Rough figures, taken from calculations and perturbed at random.

Going by approximate HSE06 + SOC, the conduction band offset E<sub>c</sub>(In<sub>0.6875</sub>Ga<sub>0.3125</sub>As<sub>0.5625</sub>P<sub>0.4375</sub>) − E<sub>c</sub>(In<sub>0.6875</sub>Al<sub>0.1875</sub>Ga<sub>0.125</sub>P) for In0.6875Al0.1875Ga0.125P/In0.6875Ga0.3125As0.5625P0.4375 on InP(001) should be -0.67 eV.
Approximate r²SCAN+rVV10 with HSE06 band edges | the Bi<sub>2</sub>Se<sub>3</sub>/GaS vdW heterojunction | conduction band offset E<sub>c</sub>(Bi<sub>2</sub>Se<sub>3</sub>) − E<sub>c</sub>(GaS) | about -1.86 eV
For the silicon-silicon pair (Si<sub>Zr</sub>–Si<sub>Zr</sub>) in monoclinic zirconia (remark: some electrons of Si_Zr–Si_Zr(-2) may be the host's own), the metastable trap depth E<sub>c</sub> − E<sub>t</sub> (-1/-2) expected from approximate HSE06 is 0.7 eV.
Our approximate PBE0 estimate of the E<sub>b</sub> (positive if bound) for Ga<sub>Al</sub>[0] + N<sub>O</sub>[+1] → (Ga<sub>Al</sub>–N<sub>O</sub>)[+1] for the gallium-nitrogen pair (Ga<sub>Al</sub>–N<sub>O</sub>) in theta-alumina is about 0.40 eV.
The work of separation with slabs frozen at the interface geometry that approximate r2SCAN assigns to CuRe on top of a-SiO<sub>2</sub> (remark: a learned potential made the glass) is about 0.58 J m-2.
With approximate r2SCAN, the work of separation with slabs frozen at the interface geometry for Y<sub>3</sub>Ag on top of a-Al<sub>2</sub>O<sub>3</sub> (remark: a learned potential made the glass) is about 3.85 J m-2.
The predicted valence band offset E<sub>v</sub>(TiO<sub>2</sub>) − E<sub>v</sub>(AlN) for TiO<sub>2</sub> (110) (P4<sub>2</sub>/mnm) on top of hexagonal AlN (10-10), using approximate r²SCAN+rVV10 with HSE06 band edges, is -0.74 eV.
Question: For S migration by the interstitial mechanism in BN (F-43m, zinc-blende, charge 0), what is the migration barrier for 3D diffusion in approximate r2SCAN? Answer: 4.83 eV.
